Estimated by a model fitted to DFT

Calculations on a Pt₂Ge(112̄1)/HfIr₃(111) stack with ML-r²SCAN+rVV10 yield a work of separation of 3.85 J/m².
Calculations on an Au(111)/ZrPtGe(101) stack with ML-r²SCAN+rVV10 yield a work of separation of 2.59 J/m².
With ML-r²SCAN+rVV10, we obtain for F-43m BeTe(111)B on P63mc ZnS(0001)A a work of separation of 2.07 J/m².
With ML-r²SCAN+rVV10, we obtain for a FePt(001)/LaSF(001) stack (remark: this method failed a lab check: work of separation) a work of separation of 2.03 J/m².
With ML-r²SCAN+rVV10, we obtain for a ZrIr₃(111)/Sb₂Te₂Se(0001) stack (remark: this method failed a lab check: work of separation) a work of separation of 1.66 J/m².
With ML-r²SCAN+rVV10, we obtain for Fm-3m SrF2(111) on P-3m1 Mg3Sb2(0001) a work of separation of 0.51 J/m².
With ML-r²SCAN+rVV10, we obtain for a Zr(0001)/Co₂Si(001) stack a work of separation of 4.36 J/m².
Calculations on a ZrTe₂(0001)/HoN(100) stack with ML-r²SCAN+rVV10 (remark: this method failed a lab check: work of separation) yield a work of separation of 0.47 J/m².